Properties predicted by machine learning for materials that may not exist:

We ran ML-DFT (r2SCAN) on SrScGa₄ (P6/mmm) and found that its plasma energy is 3.72 eV. When the amorphous SiO₂/HfO₂ interface modified by an oxide layer of 75 at.% Nb and 25 at.% Ga on a cation basis is calculated with ML-DFT (r2SCAN) (remark: a learned potential made the glass; this method failed a lab check; the HfO2 is largely crystalline), the threshold-voltage change (ΔV_TH) is -0.093 V.